Surrogate-model predictions

Compound	Method	Remark	Work of separation [J/m²]
I4/mcm Co2B(110) on Pmmn TaNi3(010)	ML-r²SCAN+rVV10	-	5.1
I4/mcm CoSn2(101) on P63/mmc Ti2GaN(0001)	ML-r²SCAN+rVV10	-	3.7
cubic Co$_{2}$FeAl(100) on a tetragonal Cr$_{5}$B$_{3}$(001) substrate	ML-r²SCAN+rVV10	-	5.9
cubic ScPd$_{3}$(110) on a rhombohedral LaCuO$_{3}$(01$\bar{1}$2) substrate	ML-r²SCAN+rVV10	-	4.4
Pnma HfSi(210) on P4/mbm Hf3Ge2(100)	ML-r²SCAN+rVV10	-	2.8
Im-3m Fe(110) on I-42d CuInSe2(110)	ML-r²SCAN+rVV10	this method failed a lab check: work of separation	1.9
cubic Rh(100) on a cubic NaBr(110) substrate	ML-r²SCAN+rVV10	this method failed a lab check: work of separation	0.8
Pbam Ca2SnO4(101) on P-4m2 HgCdTe2(112) [zincblende (110)]	ML-r²SCAN+rVV10	-	0.6
hexagonal CdSe(0001)A on a cubic SrCl$_{2}$(111) substrate	ML-r²SCAN+rVV10	-	0.6
P-3m1 TiSe2(0001) on Fm-3m Rb2S(111)	ML-r²SCAN+rVV10	this method failed a lab check: work of separation	0.3
monoclinic TaSb$_{2}$(001) on a GaSe(0001) [P6$_{3}$/mmc] substrate	ML-r²SCAN+rVV10	this method failed a lab check: work of separation	0.7
P21/c Bi2O3(010) on P3121 BaZnO2(10-10)	ML-r²SCAN+rVV10	-	0.8
cubic DyH$_{2}$(110) on a cubic Cu$_{2}$O(110) substrate	ML-r²SCAN+rVV10	this method failed a lab check: work of separation	2.3
orthorhombic AlO$_{2}$H(100) on a cubic MgO(100) substrate	ML-r²SCAN+rVV10	-	0.7
cubic Mo(110) on a monoclinic TaSe$_{3}$(001) substrate	ML-r²SCAN+rVV10	-	2.5
tetragonal TiAl$_{3}$(001) on a tetragonal WSi$_{2}$(110) substrate	ML-r²SCAN+rVV10	-	4